formula  symmetry  case  method  remark  result
triclinic BaRaSc<sub>2</sub>Cu<sub>2</sub>S<sub>6</sub>  P-1, no. 2  antisite Cu on the Ra sublattice  ML-r²SCAN with HSE06 band edges  further charges may be stable  (0/1-) thermodynamic transition level above the valence band edge 0.1 eV
tetragonal vanadium digermanide  I4/mcm, no. 140  neutral vacancy on the Ge sublattice, Ge-rich  ML-r²SCAN  -  defect formation enthalpy ΔH<sub>f</sub> 1.4 eV
orthorhombic SrSnS<sub>3</sub>  Pnma, no. 62  Sm substituting for Sr  ML-r²SCAN with HSE06 band edges  further charges may be stable; 4f levels left out  (1+/0) thermodynamic transition level above the valence band edge 1.6 eV
monoclinic Hf<sub>3</sub>Zn<sub>2</sub>In<sub>4</sub>  C2/m, no. 12  -  ML-r²SCAN  -  formation enthalpy -0.2 eV atom⁻¹
(011) orthorhombic SrHfSnS<sub>5</sub> surface  Imma, no. 74  from the bulk band edges  ML-HSE  -  VBM depth below vacuum 6.3 eV
rhombohedral Ca<sub>2</sub>VAl<sub>9</sub>  R-3m, no. 166  -  ML-r²SCAN  -  bare plasma frequency ω<sub>pl</sub> 3.1 eV
Al (111) contact to 1L SnO  -  -  ML-r²SCAN+rVV10 with HSE06 band edges  this method failed a lab check  Schottky barrier height for electrons 1.6 eV
Li4Ga20TeS31  Pmn21  -  ML-DD-r²SCANH with spin-orbit coupling  -  estimated band gap E<sub>g</sub> 3.5 eV
monoclinic K<sub>2</sub>NaUBr<sub>6</sub>  P2<sub>1</sub>/c, no. 14  -  ML-r²SCAN+U+rVV10  -  estimated band gap E<sub>g</sub> 2.6 eV
tetragonal Ba<sub>3</sub>Mo<sub>4</sub>O<sub>12</sub>  P-4m2, no. 115  neutral vacancy on the Ba sublattice, Ba-rich  ML-r²SCAN  -  defect formation enthalpy ΔH<sub>f</sub> 5.2 eV
ZnCd8HgTe10  R3m  -  ML-r²SCAN  -  mean κ<sub>lat</sub> at 300 K with no phonon–isotope scattering (r2SCAN phonon BTE) 1.8 W/(m K)
trigonal CrSiSe<sub>3</sub>  P-31m, no. 162  at 300 K  ML-r²SCAN+rVV10  -  k<sub>L</sub> (no isotope scattering) 18 W/(m K)
cubic MgCo<sub>3</sub>C  Pm-3m, no. 221  neutral vacancy on the C sublattice, C-rich  ML-r²SCAN  -  defect formation enthalpy ΔH<sub>f</sub> 0.5 eV
bcc Na (110) on a cubic CaS (100) substrate, coincidence cell 2  -  -  ML-r²SCAN+rVV10 with HSE06 band edges  this method failed a lab check  Schottky barrier height for electrons 0.4 eV
V5Si3  C2/m  (11-1) surface  ML-r²SCAN  -  vacuum work function 4.1 eV
monoclinic Mg<sub>2</sub>TaPd<sub>8</sub>  C2/m, no. 12  -  ML-r²SCAN  -  formation enthalpy -0.5 eV atom⁻¹